Surrogate-model predictions

ML-r2SCAN+rVV10 run on P42/mnm IrO2(110) on Pnnm NiSb2(101) finished: work of separation = 1.91 J/m²
ML-r2SCAN+rVV10 run on cubic NdPt2(100)/monoclinic Cu6Sn5(001) stack finished: work of separation = 2.73 J/m²